Machine-learning estimates, not calculations

LaCd(100) [Pm$\bar{3}$m] grown on RbErS$_2$(10$\bar{1}$1) [R$\bar{3}$m] by estimated r²SCAN+rVV10 (remark: this method failed a lab check: work of separation) => work of separation 1.2 J/m²
tungsten carbide (11$\bar{2}$0) [P$\bar{6}$m2] grown on potassium fluoride (100) [Fm$\bar{3}$m] by estimated r²SCAN+rVV10 (remark: this method failed a lab check: work of separation) => work of separation 0.5 J/m²
NbAu$_2$(10$\bar{1}$0) [P6/mmm] grown on niobium tetratelluride (111) [P4/mcc] by estimated r²SCAN+rVV10 => work of separation 2.9 J/m²
V$_3$B$_2$(110) [P4/mbm] grown on thulium(0001) [P6$_3$/mmc] by estimated r²SCAN+rVV10 => work of separation 4.1 J/m²
P63/mmc Mg(0001) on I4/mcm CuAl2(211) by estimated r²SCAN+rVV10 => work of separation 1.7 J/m²
Ba$_2$TiSi$_2$O$_8$(100) [P4bm] grown on strontium carbonate (100) [Pnma] by estimated r²SCAN+rVV10 => work of separation 1.1 J/m²
titanium disilicide (021) [Cmcm] grown on praseodymium(III) oxide (0001) [P$\bar{3}$m1] by estimated r²SCAN+rVV10 (remark: this method failed a lab check: work of separation) => work of separation 1.2 J/m²
SrPd$_2$(100) [Fd$\bar{3}$m] grown on niobium-tin(111) [Pm$\bar{3}$n] by estimated r²SCAN+rVV10 => work of separation 2.7 J/m²
P-62m TaN(11-20) on R-3m RbSmSe2(10-14) by estimated r²SCAN+rVV10 (remark: this method failed a lab check: work of separation) => work of separation 0.7 J/m²
P4/mmm NbRu(101) on Fm-3m KCl(100) by estimated r²SCAN+rVV10 (remark: this method failed a lab check: work of separation) => work of separation 0.7 J/m²
nickel monoboride (111) [Cmcm] grown on RbLuS$_2$(10$\bar{1}$1) [R$\bar{3}$m] by estimated r²SCAN+rVV10 (remark: this method failed a lab check: work of separation) => work of separation 0.5 J/m²
barium orthovanadate (01$\bar{1}$2) [R$\bar{3}$m] grown on AgLaOS(001) [P4/nmm] by estimated r²SCAN+rVV10 => work of separation 0.8 J/m²
SrHg(110) [Pm$\bar{3}$m] grown on tetrapalladium sulfide (100) [P$\bar{4}$2$_1$c] by estimated r²SCAN+rVV10 => work of separation 2.7 J/m²
chromium(110) on rutile-structured titanium dioxide (101) by estimated r²SCAN+rVV10 (remark: this method failed a lab check: a work of adhesion's change between two substrates) => work of separation 2.2 J/m²
Pt$_3$Si(11$\bar{1}$) [C2/m] grown on tin dioxide (100) [P4$_2$/mnm] by estimated r²SCAN+rVV10 (remark: this method failed a lab check: work of separation) => work of separation 1.9 J/m²
Ca(001) on TaB(111) (CrB structure) by estimated r²SCAN+rVV10 (remark: this method has passed no lab check, and failed one on pairs that react) => work of separation 2.2 J/m²
silver subfluoride (01$\bar{1}$1) [P$\bar{3}$m1] grown on barium zincate (01$\bar{1}$2) [P3$_1$21] by estimated r²SCAN+rVV10 (remark: this method failed a lab check: work of separation) => work of separation 1.2 J/m²
I4/mmm In(101) on P4/nmm AgLaOS(001) by estimated r²SCAN+rVV10 (remark: this method failed a lab check: work of separation) => work of separation 1.5 J/m²
CaTi$_2$O$_4$(001) [Cmcm] grown on tantalum nitride (10$\bar{1}$0) [P$\bar{6}$2m] by estimated r²SCAN+rVV10 => work of separation 3.1 J/m²
Nb$_2$Se(001) [C2/m] grown on platinum ditelluride (0001) [P$\bar{3}$m1] by estimated r²SCAN+rVV10 => work of separation 0.6 J/m²
Ba$_2$ZnO$_3$(001) [C2/c] grown on bismuth oxyselenide (103) [I4/mmm] by estimated r²SCAN+rVV10 => work of separation 1 J/m²
niobium monoboride (010) [Cmcm] grown on tantalum tetratelluride (100) [P4/mcc] by estimated r²SCAN+rVV10 => work of separation 2.5 J/m²
tantalum ditelluride (20$\bar{1}$) [C2/m] grown on Ta$_3$AlC$_2$(0001) [P6$_3$/mmc] by estimated r²SCAN+rVV10 => work of separation 1.7 J/m²
titanium disilicide (010) [Fddd] grown on VNi$_3$(112) [I4/mmm] by estimated r²SCAN+rVV10 => work of separation 4.2 J/m²
Pm-3m YAg(110) on I-42d CaGeN2(110) by estimated r²SCAN+rVV10 (remark: this method failed a lab check: work of separation) => work of separation 2.1 J/m²
vanadium(110) on bixbyite-structured indium oxide (110) by estimated r²SCAN+rVV10 (remark: this method failed a lab check: a work of adhesion's change between two substrates) => work of separation 4.1 J/m²
scandium monogermanide (001) [Cmcm] grown on titanium hydride (101) [I4/mmm] by estimated r²SCAN+rVV10 => work of separation 1.8 J/m²
P-4m2 InGaAs2(001) [zincblende (100)] on Pnma SrSnO3(101) by estimated r²SCAN+rVV10 => work of separation 1.4 J/m²
bismuth vanadate (11$\bar{1}$) [C2/c] grown on potassium aurate (001) [Pmmm] by estimated r²SCAN+rVV10 => work of separation 0.4 J/m²
tungsten diselenide (0001) [P6$_3$/mmc] grown on silver bromide (110) [Fm$\bar{3}$m] by estimated r²SCAN+rVV10 => work of separation 0.4 J/m²
P-6m2 TaN(10-11) on P63/mmc Hf3Al3C5(0001) by estimated r²SCAN+rVV10 => work of separation 3.3 J/m²
chromium aluminum carbide (0001) [P6$_3$/mmc] grown on zinc monoantimonide (010) [Pbca] by estimated r²SCAN+rVV10 (remark: this method failed a lab check: work of separation) => work of separation 2.7 J/m²